Estimates for ideal, clean interfaces

formula, theory, remark, interfacial work of separation [J m-2]
delafossite PtCoO2 (01-12)/rhombohedral B6P (10-11) junction, ML-r2SCAN+rVV10, this method failed a lab check: work of separation, 2.9
cubic perovskite RbCaF3 (100)/B3 AlSb (100) junction, ML-r2SCAN+rVV10, -, 0.87